Surrogate-model predictions

compound, method, remark, ideal work of separation [J m-2]
P4/nmm LiOH(001) covered by P4/nmm HfSiS(001), ML-estimated r²SCAN+rVV10, this method failed a lab check: work of separation, 0.2
Pm-3m BaSnO3(100) covered by Pm-3m HoRh(111), ML-estimated r²SCAN+rVV10, this method failed a lab check: work of separation, 3.1
Fm-3m Au(110) covered by P6/mmm YCu5(11-21), ML-estimated r²SCAN+rVV10, -, 3.1
Pnma Sr3SiO(100) covered by R-3c AlF3(11-20), ML-estimated r²SCAN+rVV10, -, 0.8
F-43m AlAs(110) covered by I4/mmm Y2BiO2(101), ML-estimated r²SCAN+rVV10, this method failed a lab check: work of separation, 1.1
I-42d CaGeN2(100) covered by P-6m2 InSe(0001), ML-estimated r²SCAN+rVV10, -, 0.5
Fm-3m MgO(100) covered by Immm CsO(011), ML-estimated r²SCAN+rVV10, -, 0.2
Fm-3m TbN(100) covered by I4/m Nb21S8(100), ML-estimated r²SCAN+rVV10, this method failed a lab check: work of separation, 2.4
Pm-3m PrMg(110) covered by Fm-3m TaN(100), ML-estimated r²SCAN+rVV10, -, 2.1
I41/amd GdVO4(110) covered by Fd-3m TiW(100) [bcc (100)], ML-estimated r²SCAN+rVV10, this method failed a lab check: work of separation, 2.2
P4/nmm BaHfN2(001) covered by P6/mmm LaGa2(10-12), ML-estimated r²SCAN+rVV10, this method failed a lab check: work of separation, 1.3
P213 ZrOS(110) covered by F-43m CdTe(110), ML-estimated r²SCAN+rVV10, -, 0.4
film of Pt(111) on Mo2N(001), ML-estimated r²SCAN+rVV10, "this method has passed no lab check, and failed one on pairs that react", 4
Pmmn Cu3Al(001) covered by Fm-3m Cu(100), ML-estimated r²SCAN+rVV10, -, 3.3
P42/mnm Bi2MgO6(100) covered by P213 CoSi(100), ML-estimated r²SCAN+rVV10, this method failed a lab check: work of separation, 3.6
Pnna GeAsSe(001) covered by Pm-3m SmRh(100), ML-estimated r²SCAN+rVV10, this method failed a lab check: work of separation, 2.2
Pnma GdScO3(110) covered by P63/mmc RhTe(10-10), ML-estimated r²SCAN+rVV10, this method failed a lab check: work of separation, 0.6
Pnma Ni2Si(101) on I-42m Cu2CdSnTe4(001), ML-estimated r²SCAN+rVV10, this method failed a lab check: work of separation, 1.5
Pnma YFeO3(100) covered by Fd-3m YPt2(110), ML-estimated r²SCAN+rVV10, this method failed a lab check: work of separation, 2.9
film of Ca(111) on MoN-terminated MoN(11−20), ML-estimated r²SCAN+rVV10, "this method has passed no lab check, and failed one on pairs that react", 2.4
P3121 BeF2(10-10) covered by Pm-3m ScPt(110), ML-estimated r²SCAN+rVV10, this method failed a lab check: work of separation, 1.3
film of CuAu(101) on Ta-terminated tungsten carbide-type TaN(0001), ML-estimated r²SCAN+rVV10, "this method has passed no lab check, and failed one on pairs that react", 4.3
I4/mmm Ba4As2O(001) covered by Fd-3m YNi2(110), ML-estimated r²SCAN+rVV10, this method failed a lab check: work of separation, 1.5
Pm-3m CuAu3(110) covered by Pm-3m AuZn(100), ML-estimated r²SCAN+rVV10, -, 2.7